ML-r²SCAN+rVV10 gives CdF₂(110)/Ba₃V₂O₈(0001), lattice match 2 (remark: this method failed a lab check) a work of separation per unit area of 0.92 J m⁻².
ML-r²SCAN+rVV10 gives R-3m B(10-11) on F-43m BN(111)A, fit 4 (remark: this method failed a lab check) a work of separation per unit area of 4.92 J m⁻².
ML-r²SCAN+rVV10 predicts that Fm-3m HfO2(110) on Pnma NiGe(001), fit 2 (remark: this method failed a lab check) has a work of separation per unit area of 1.49 J m⁻².
ML-r²SCAN+rVV10 gives Te(101̄0)/PdCoO₂(0001) (remark: this method failed a lab check) a work of separation per unit area of 2.94 J m⁻².
ML-r²SCAN+rVV10 predicts that TiIr₃(110)/TaNi₂(110) (remark: this method failed a lab check) has a work of separation per unit area of 5.39 J m⁻².
ML-r²SCAN+rVV10 gives Au(111)/InGaN₂(110) [wurtzite (10-10)] (remark: this method failed a lab check) a work of separation per unit area of 1.68 J m⁻².
ML-r²SCAN+rVV10 gives Fm-3m Au(111) on Fd-3m Ti(100), fit 2 (remark: this method failed a lab check) a work of separation per unit area of 3.95 J m⁻².
ML-r²SCAN+rVV10 gives TiN(100)/NdN(100) (remark: this method failed a lab check) a work of separation per unit area of 1.01 J m⁻².
ML-r²SCAN+rVV10 predicts that As(0001)/Si(111) (remark: this method failed a lab check) has a work of separation per unit area of 1.34 J m⁻².
ML-r²SCAN+rVV10 gives I-42m Cu2ZnSiTe4(110) on R-3m YOF(0001) (remark: this method failed a lab check) a work of separation per unit area of 0.31 J m⁻².
ML-r²SCAN+rVV10 predicts that P-6m2 NbN(10-10) on Fd-3m Fe3O4(100) (remark: this method failed a lab check) has a work of separation per unit area of 1.97 J m⁻².
ML-r²SCAN+rVV10 gives TiO₂(100) (P4₂/mnm)/Ca₄P₂O(001) (remark: this method failed a lab check) a work of separation per unit area of 0.87 J m⁻².
ML-r²SCAN+rVV10 predicts that PbZrO₃(001)/K₂O(110) (remark: this method failed a lab check) has a work of separation per unit area of 1.84 J m⁻².
ML-r²SCAN+rVV10 gives CaAgP(101̄0)/MgWO₄(010) (remark: this method failed a lab check) a work of separation per unit area of 0.91 J m⁻².
ML-r²SCAN+rVV10 gives PrHg(110)/Si(100) (remark: this method failed a lab check) a work of separation per unit area of 2.23 J m⁻².
ML-r²SCAN+rVV10 gives Fm-3m ZrN(100) on Fd-3m HfMo2(100) (remark: this method failed a lab check) a work of separation per unit area of 3.40 J m⁻².